These calculated values have been blurred a little, so none is exact.

For a system consisting of R-3c LaAlO3(01-12) on Pnma SrCO3(101), the approximate r²SCAN+rVV10 with HSE06 band edges barrier height for electrons going from SrCO<sub>3</sub> to LaAlO<sub>3</sub> is about 0.6 eV.
Density functional theory with approximate HSE06 + spin-orbit coupling puts the energy change on segregation from the bulk for sample 14 of the contact of amorphous Ti<sub>0.50</sub>Si<sub>0.50</sub> on silicon with Si replaced by Ga at plane 4, site 1 (4 Si neighbours) at -0.9 eV.
Our approximate r2SCAN meta-GGA estimate of the migration barrier along [0 1 0] for platinum diffusing interstitially in orthorhombic YF<sub>3</sub> (+2 charge state) is 1.23 eV.
Approximate HSE06 hybrid DFT impurity energy in bulk Si<sub>0.75</sub>Ge<sub>0.25</sub> relative to bulk silicon for antimony substituted for germanium or silicon at the interface of Si<sub>0.75</sub>Ge<sub>0.25</sub> grown on Si(110) (1.19×10¹⁴/cm²) (remark: the alloy is an ordered stand-in): about -0.1 eV.
If approximate r²SCAN+rVV10 with HSE06 band edges is used for the CoSi<sub>2</sub>(110)/cubic LaAlO<sub>3</sub>(110) interface (remark: this method failed a lab check: a barrier's change between two metals on one substrate), the resulting hole injection barrier is about 4.47 eV.
For substitutional S on the N site at the In<sub>0.25</sub>Ga<sub>0.75</sub>N/GaN(0001) interface (0.95×10¹⁴/cm²), the approximate r2SCAN meta-GGA interface segregation energy with respect to a bulk-like site in GaN is about -0.60 eV.
As for Si(001) with a Hf<sub>2</sub>Si overlayer, with Mg segregation (remark: this method failed its lab check), the electron injection barrier with approximate r²SCAN with HSE06 band edges comes out at about 0.5 eV.
As for lithium diffusing interstitially in ordered ferroelectric HfZrO<sub>4</sub> (+1 charge state), the migration barrier along [1 0 0] with approximate HSE06 hybrid DFT comes out at 1.36 eV.
For a system consisting of Pm-3m HoTl(110) on Pnma BiF3(010) (remark: this method failed a lab check: work of separation), the approximate r²SCAN+rVV10 interface separation energy is about 2.06 J/m².
The approximate PBE0 value of the E<sub>b</sub> for N<sub>O</sub><sup>•</sup> + N<sub>O</sub><sup>•</sup> → (N<sub>O</sub>-N<sub>O</sub>)<sup>••</sup> (isolated defects minus complex) for the nitrogen–nitrogen complex (N<sub>O</sub>–N<sub>O</sub>) in ZnO (zinc oxide) is about 4.0 eV.
The approximate r2SCAN meta-GGA functional places the rigid work of separation for a crystalline Hf<sub>3</sub>Al electrode on Al<sub>2</sub>O<sub>3</sub> (remark: a learned potential made the glass) at about 3.78 J/m².
Method: approximate r²SCAN+rVV10; property: interface separation energy; structure: P4/nmm HfSiS(001) on C2/m Al2O3(100) (remark: this method failed a lab check: work of separation); value: about 0.04 J/m².
In the case of Ca on Ga's site next to N on O's site in β-Ga2O3 (C2/m), the E<sub>b</sub> for neutral defects (isolated defects minus complex) from approximate HSE06 hybrid DFT is 0.93 eV.
In approximate r²SCAN (VASP, relaxed), the electron SBH shift associated with Se for Si in the film (site 7, with 6 Ti and 2 Si as neighbours) at a contact of amorphous Ti0.50Si0.50 on Si, sample 8 is about 0.0 eV.
Checked the approximate r2SCAN meta-GGA migration barrier for 3D percolation for calcium-vacancy-assisted migration of calcium-site zinc in fluorite-type CaF<sub>2</sub> (-2 charge state) and got 1.9 eV.
Estimated E<sub>b</sub> for neutral defects (isolated defects minus complex) for the carbon–hydrogen complex (C<sub>Si</sub>–H<sub>i</sub>) in Si (approximate HSE06 hybrid DFT): about 1.3 eV.
